Estimated by a model fitted to DFT

| formula | functional | remark | work of separation [J/m²] |
|---|---|---|---|
| P63/mmc SrAgP(10-10) on P-3m1 La2O3(0001) | ML-estimated r²SCAN+rVV10 | - | 0.47 |
| γ-Ni(111) grown on hexagonal MoSe$_{2}$(0001) | ML-estimated r²SCAN+rVV10 | this method failed a lab check: work of separation | 1.46 |